Neural-network predictions.

- RbFI3 [P3, no. 143]: ML-DFT-HSE06 predicted band gap 2.21 eV
- NaLiMnCl6 [P312, no. 149]: ML-r2SCAN+U+rVV10 electron effective mass m* 5.6 m_0
- Al(111) on KTaO3(110) (cubic perovskite structure): ML-r2SCAN+rVV10 (remark: this method failed a lab check) ideal work of separation (W_sep) 0.98 J/m2
- Sr2GaSbO6 [P21/c]: ML-DFT-r2SCAN (remark: without LO-TO splitting) highest phonon wavenumber at q = 0 (without LO–TO splitting) 780 cm⁻¹
- CsCuUSe3(130) surface [Cmcm, no. 63]: ML-DFT-r2SCAN VBM depth below vacuum 3.67 eV
- SrLaSn2O6(100) surface [Fm-3m, no. 225]: ML-DFT-r2SCAN specific surface energy 0.64 J/m2
- Na3ScCe2S6 [P21]: ML-DFT-r2SCAN enthalpy of formation -2.04 eV/atom
- amorphous Si28.4Zr8.5O41.6N21.5: ML-r2SCAN+rVV10 (remark: a learned potential made the glass) density 3.27 g/cm3